Estimates, from a fitted model

# ML-estimated formation enthalpy [eV/atom]; ML-estimated bulk modulus B [GPa]
Cr2Cd3Co2Bi6O20: -1.4 79
CaPdO2: -2.0 119
S0.995Se0.005: -0.02 9.4
NdO4: -2.0 83
KLiS2: -1.1 23.2
Nb2RuRhO8: -2.1 227
Pr2Pt2O7: -2.2 194
C2/m HSe: -0.03 9.5
Y5In3: -0.54 57
Sm2Hf2O7: -3.8 175
Li3As2P: -0.52 35.8
Cs2TaBiWO8: -2.3 70
dysprosium oxyfluoride (DyOF): -4.2 143
Cs4B9O9: -2.0 30.6
Br3OV: -1.2 10.9
ZrN0.9306Te0.0594: -1.9 223
Cmmm Ag7Y2: -0.23 85
Tl8SnTe6: -0.30 22.8
Co7.72Mo5.28: -0.04 243
PrAl11O18: -3.5 207
Sc3C5Au: -0.45 148
NaCeBr4: -2.1 21.4
Ba11Ta2Ni10: -0.09 24.6
Nb1.04Ti0.03S2: -1.2 57